Estimates for ideal, clean interfaces

surrogate r2SCAN+rVV10 gives P6/mmm TaB2(0001) on P21/c TaON(100) (remark: this method failed a lab check: work of separation) a work of separation per unit area of 3 J/m².
surrogate r2SCAN+rVV10 gives TaN(112̄0) [P6̄m2] with a cubic MgPd(100) overlayer a work of separation per unit area of 3.2 J/m².
surrogate r2SCAN+rVV10 gives I4/mcm TiSb2(112) on C2/m Pt3Si(11-1) a work of separation per unit area of 2.6 J/m².
surrogate r2SCAN+rVV10 predicts that rhombohedral LiRhO₂(101̄4) with a cubic NaCl(110) overlayer has a work of separation per unit area of 0.9 J/m².
surrogate r2SCAN+rVV10 gives Im-3m Ra(110) on P21/m V2O5(001) (remark: this method failed a lab check: work of separation) a work of separation per unit area of 3.4 J/m².
surrogate r2SCAN+rVV10 gives TiO₂(101) [I4₁/amd] with a cubic Nb₃Ge(110) overlayer (remark: this method failed a lab check: work of separation) a work of separation per unit area of 2.4 J/m².
surrogate r2SCAN+rVV10 predicts that orthorhombic CaSnO₃(001) with a monoclinic BiO₂(100) overlayer has a work of separation per unit area of 0.6 J/m².
surrogate r2SCAN+rVV10 gives trigonal GeO₂(101̄0) with a wurtzite-derived Zn₂PN₃(100) overlayer a work of separation per unit area of 2.3 J/m².
surrogate r2SCAN+rVV10 predicts that I41/amd Mo2N(100) on P-6m2 MoP(10-10) has a work of separation per unit area of 3.1 J/m².
surrogate r2SCAN+rVV10 predicts that Ba(110) bonded to Sc₂Si₂O₇(110) (remark: this method failed a lab check: a work of adhesion's change between two substrates) has an interface separation energy of 0.7 J/m².
surrogate r2SCAN+rVV10 predicts that tetragonal TaRu(101) with a hexagonal Nb₂AlC(0001) overlayer has a work of separation per unit area of 4.9 J/m².
surrogate r2SCAN+rVV10 predicts that F-43m ThNiSn(110) on Cmc21 Ag2GeS3(100) has a work of separation per unit area of 2 J/m².
surrogate r2SCAN+rVV10 gives pyrite-type PdAs₂(110) with a fcc Cu(100) overlayer a work of separation per unit area of 2.1 J/m².
surrogate r2SCAN+rVV10 predicts that tetragonal K₂PdCl₄(111) with a tetragonal RbAlF₄(100) overlayer has a work of separation per unit area of 0.4 J/m².
surrogate r2SCAN+rVV10 predicts that cubic HfO₂(110) with a scheelite-type CaZnF₄(001) overlayer has a work of separation per unit area of 1.6 J/m².
surrogate r2SCAN+rVV10 predicts that I4/mmm SrGa4(101) on I4/mmm Bi2O2Se(112) (remark: this method failed a lab check: work of separation) has a work of separation per unit area of 1.4 J/m².
surrogate r2SCAN+rVV10 gives I-42d ZnSnSb2(101) on Pnnm PtO2(100) a work of separation per unit area of 2.3 J/m².
surrogate r2SCAN+rVV10 predicts that cubic Ca(111) with a tetragonal Ti₅Se₄(110) overlayer has a work of separation per unit area of 1.2 J/m².
surrogate r2SCAN+rVV10 gives tetragonal Y₂BiO₂(001) with a cubic FeCo(110) overlayer a work of separation per unit area of 2.8 J/m².
surrogate r2SCAN+rVV10 predicts that Pnna GeAsSe(001) on Pbca HfO2(010) has a work of separation per unit area of 0.5 J/m².
surrogate r2SCAN+rVV10 predicts that Ga(010) on SrMoO3(110) (cubic perovskite structure) (remark: this method has passed no lab check, and failed one on pairs that react) has an interface separation energy of 1.4 J/m².
surrogate r2SCAN+rVV10 predicts that monoclinic TaON(111) with a hexagonal NiSb(101̄1) overlayer (remark: this method failed a lab check: work of separation) has a work of separation per unit area of 1.4 J/m².
surrogate r2SCAN+rVV10 gives ReO3-type ScF₃(110) with an orthorhombic La₂TiO₅(100) overlayer a work of separation per unit area of 1.9 J/m².
surrogate r2SCAN+rVV10 predicts that tetragonal AgLaOS(102) with a MgCu2-type YPt₂(100) overlayer (remark: this method failed a lab check: work of separation) has a work of separation per unit area of 1.8 J/m².